Estimated by a model fitted to DFT

formula  method  remark  work of separation [J/m²]
P63/mmc Ti2AlN(0001) on Pm-3m HfRu(111)  surrogate r2SCAN+rVV10  -  4.9
NiB(110) [Cmcm] on top of CoGa3(001) [P42/mnm]  surrogate r2SCAN+rVV10  -  3.01
ZnF2(100) [P42/mnm] on top of NaH(100) [Fm-3m]  surrogate r2SCAN+rVV10  -  0.51
NbGa3(112) [I4/mmm] on top of Bi2O3(010) [P21/c]  surrogate r2SCAN+rVV10  this method failed a lab check: work of separation  0.84